Calculated results with some random noise added

Q: What does approximate HSE06 give for the Ca-vacancy pair (Ca_Hf–V_O) in monoclinic HfO2 [P21/c] (remark: the host may rearrange around Ca_Hf(0))?
A: The E_bind (neutral defects, positive if bound) is 6.8 eV.